Rough figures, taken from calculations and perturbed at random

Task: estimate the approximate HSE06 result for a nitrogen–manganese defect pair (N(i)–Mn(Ga)) in wurtzite GaN.
Answer: (0/-1) acceptor level above the valence band 2.35 eV

Task: estimate the approximate HSE06 result for a tantalum–aluminum defect pair (Ta(Hf)–Al(Hf)) in hafnium oxide HfO2 in Pca2_1, #29 (remark: some electrons of Al_Hf–Ta_Hf(-5) may be the host's own; Al_Hf–Ta_Hf(-5) may not be converged; some electrons of Al_Hf–Ta_Hf(-6) may be the host's own; Al_Hf–Ta_Hf(-6) may not be converged).
Answer: (-5/-6) transition level above the valence band 5.16 eV

Task: estimate the approximate HSE06 result for a niobium–nitrogen defect pair (Nb(Zr)–N(O)) in monoclinic ZrO2 in P2_1/c, #14.
Answer: (+3/0) transition level above the valence band 1.83 eV

Task: estimate the approximate HSE06 result for a sodium–aluminum defect pair (Na(i)–Al(Si)) in alpha-quartz SiO2 in P3_221, #154 (remark: the host may rearrange around Al_Si–Na_i(-2); some electrons of Al_Si–Na_i(-2) may be the host's own).
Answer: (0/-2) transition level above the valence band 7.24 eV

Task: estimate the approximate HSE06 result for La on Al's site next to La on Al's site in α-Al2O3 in R-3c.
Answer: (0/-1) acceptor level above the valence band 7.45 eV